The numbers that follow are not calculations or measurements: all are machine-learned estimates of what the specified method would give. Some random noise has been added.

The estimated HSE06 data give the defect binding energy (pair and separate parts all uncharged, positive means bound) for interstitial Au and Ga occupying one Ge site side by side in germanium as 1.0 eV.
Estimated HSE06 | In on the Si sublattice and a single Fe atom replacing Si on neighbouring sites in SiGe, ordered as zinc blende (the real alloy is random) | binding energy (drop in energy from two distant neutral defects to one neutral pair) | about 0.6 eV
The table lists the estimated HSE06 binding energy (separated minus paired, all defects neutral) for the first-neighbour pair formed by substitutional Ni and a single Hf interstitial in Si (Fd-3m) as 2.2 eV.
According to estimated HSE06, the binding energy (drop in energy from two distant neutral defects to one neutral pair) for a single La atom replacing Si paired with the Cu interstitial at nearest-neighbour distance in SiGe, ordered as zinc blende (the real alloy is random) equals about 2.3 eV.
Q: What is the estimated HSE06 binding energy (drop in energy from two distant neutral defects to one neutral pair) for Ge (Fd-3m) with Y at a site normally held by Ge sitting right next to interstitial Ni? A: about 2.3 eV.
For the nearest-neighbour pair of substitutional Cr on the Si site and S substituting for Ge in SiGe, ordered as zinc blende (the real alloy is random), we find the estimated HSE06 pair binding energy (energy of the isolated neutral defects minus that of the neutral pair) to be about 2.5 eV.
Result for a defect pair in SiGe, ordered as zinc blende (the real alloy is random) with one F atom in place of a host Si atom next to interstitial N (remark: all defects neutral), estimated HSE06 level, pairwise binding energy: 2.55 eV.
Note that the estimated HSE06 defect binding energy (pair and separate parts all uncharged, positive means bound) for Mn substituting for Ge directly beside Fe at an interstitial site in germanium is 2.1 eV.
What does estimated HSE06 give for the incremental binding energy (separate cluster and interstitial minus the combined complex, all neutral) of the defect in germanium made by adding a single Cu interstitial to the AlV cluster? 2.8 eV.
Based on estimated HSE06, the incremental interstitial binding energy for one Cu atom in an interstitial position attached to a vacant site bordered by two C in substitutional positions in germanium (remark: all defects neutral) is estimated at about 3.4 eV.
Estimated HSE06 | the Ta interstitial immediately neighbouring the Li_i defect in germanium (remark: all defects neutral) | pair binding energy | 0.75 eV
The estimated HSE06 defect-defect binding energy for a complex of the Pd_i defect and an extra Cu atom between lattice sites at nearest-neighbour separation in SiGe (remark: all defects neutral) is 0.4 eV.
With the estimated HSE06 functional, the pair binding energy for the nearest-neighbour pair of interstitial vanadium and C substituting for Si in SiGe (remark: all defects neutral) works out to 0.4 eV.
For the trapping energy (energy released when the neutral cluster binds one more neutral interstitial) of the Ni_i defect added to the SnV cluster in Ge (Fd-3m), estimated HSE06 yields 2.6 eV.
System: Hf at a site normally held by Ge in the first coordination shell of a single Zr atom replacing Ge in Ge; functional: estimated HSE06; binding energy (energy released when two neutral defects form a neutral pair): 1.9 eV.
